Learned estimates of DFT results for real and hypothetical materials (not first-principles results)

Crystal & Symmetry & Method & Longitudinal wave velocity [km/s] \\
\hline
BaY4S5 & C2/m & ML-r²SCAN+rVV10 & 5.53 \\
calcium manganese oxide Ca6MnO8 & Fm-3m, No. 225 & ML-r²SCAN+U & 7.98 \\
manganese platinum selenide Mn2PtSe4 & Fd-3m, No. 227 & ML-r2SCAN & 3.76 \\
barium cerium oxide Ba2CeO4 & P-1, No. 2 & ML-r2SCAN & 4.60 \\
Y2AlPt & R-3 & ML-r2SCAN & 4.01 \\
Bi2PdHfSe6 & P-1 & ML-r²SCAN+rVV10 & 2.79 \\
MgGa2Co6Ni3 intermetallic & I4/mmm, No. 139 & ML-r2SCAN & 5.76 \\
AuFeGaCrTiCs & P-1, No. 2 & ML-r2SCAN & 3.00 \\